These calculated values have been blurred a little, so none is exact

Q: What does approximate HSE06 give for the Ca_Ga-Mg_Ga pair in wurtzite GaN?
A: The binding energy (positive if they attract) (Ca_Ga(-1) + Mg_Ga(-1) → Ca_Ga–Mg_Ga(-2)) is -0.38 eV.

Q: What does approximate HSE06 give for La at a site normally held by Hf and the W-on-Hf substitution side by side in monoclinic HfO2 (P21/c) (remark: some electrons of La_Hf–W_Hf(-4) may be the host's own; some electrons of W_Hf(-3) may be the host's own)?
A: The association energy for La_Hf(-1) + W_Hf(-3) → La_Hf–W_Hf(-4) is 0.16 eV.

Task: estimate the approximate HSE06 result for Ge on Si's site next to interstitial C in c-Si.
Answer: binding energy in the neutral charge state 0.24 eV

Q: What does approximate HSE06 give for a nearest-neighbor pair of La on the Al site and substitutional Ge on the Al sublattice in alpha-Al2O3?
A: The binding energy in the neutral charge state is 0.8 eV.